Learned estimates of DFT results (not first-principles results):

Ag24TaP7Se32 [Cm] by ML-r²SCAN → electronic part of the relative permittivity at the r²SCAN level 8.01
tetragonal Cu-Rh-Zn compound Cu2RhZn [P4/mmm, No. 123] by ML-r²SCAN → estimated electronic band gap 0.00 eV
amorphous Si30Te38S32 by ML-r²SCAN+rVV10 (remark: a learned potential made the glass) → gravimetric density 3.36 g cm⁻³
NbSn on top of a-ZrO2 by ML-r²SCAN (remark: a learned potential made the glass) → work of adhesion W_ad for rigid separation 0.66 J m-2